Estimated by a model fitted to DFT

ML-estimated DFT-HSE06 predicts that a pair made of a Co interstitial and S on the O site (Co_{i}–S_{O}) in monoclinic hafnia (remark: shallow levels aren't counted) has a transition level above valence band (+7/+6) of 0.73 eV.
ML-estimated DFT-HSE06 predicts that a pair made of O on the Si site and Be on the Si site (O_{Si}–Be_{Si}) in 3C-silicon carbide in F-43m, #216 (remark: shallow levels aren't counted) has a transition level above valence band (0/-1) of 1.74 eV.
ML-estimated DFT-HSE06 gives a pair made of a H interstitial and Li on the Ti site (H_{i}–Li_{Ti}) in rutile titanium dioxide (remark: shallow levels aren't counted) a transition level above valence band (0/-2) of 0.82 eV.
estimated DFT-HSE06 gives a pair made of Ge on the Si site and Ga on the Si site (Ge_{Si}–Ga_{Si}) in sinoite (disilicon dinitride oxide) (remark: shallow levels aren't counted) a transition level above valence band (0/-1) of 0.87 eV.
surrogate DFT-HSE06 predicts that a pair made of a Li interstitial and Mg on the Si site (Li_{i}–Mg_{Si}) in β-silicon nitride (remark: shallow levels aren't counted) has a transition level above valence band (+1/0) of 0.06 eV.
ML-DFT-HSE06 predicts that a pair made of Sn on the Ga site and Li on the Ga site (Sn_{Ga}–Li_{Ga}) in wurtzite gallium nitride (remark: shallow levels aren't counted) has a transition level above valence band (0/-1) of 0.79 eV.
estimated DFT-HSE06 gives a pair made of Se on the O site and K on the Be site (Se_{O}–K_{Be}) in wurtzite beryllium oxide in P63mc, #186 (remark: shallow levels aren't counted) a transition level above valence band (+2/+1) of 0.99 eV.
ML-predicted DFT-HSE06 gives a pair made of Mg on the Ge site and Cl on the O site (Mg_{Ge}–Cl_{O}) in alpha-quartz germania in P3121, #152 (remark: shallow levels aren't counted) a transition level above valence band (+2/+1) of 0.32 eV.
estimated DFT-HSE06 predicts that a pair made of Sb on the B site and Lu on the B site (Sb_{B}–Lu_{B}) in cubic boron arsenide (remark: shallow levels aren't counted) has a transition level above valence band (+2/+1) of 1.06 eV.
ML-predicted DFT-HSE06 predicts that a pair made of a Be interstitial and Sr on the Zr site (Be_{i}–Sr_{Zr}) in monoclinic zirconium dioxide (remark: shallow levels aren't counted) has a transition level above valence band (+2/0) of 0.87 eV.
surrogate DFT-HSE06 predicts that a pair made of a H interstitial and Si on the O site (H_{i}–Si_{O}) in alpha-aluminum oxide (remark: shallow levels aren't counted) has a transition level above valence band (+1/0) of 3.34 eV.
ML-predicted DFT-HSE06 gives P on O's site next to Re on Mg's site in MgO in Fm-3m (remark: shallow levels aren't counted) a transition level above valence band (0/-1) of 5.42 eV.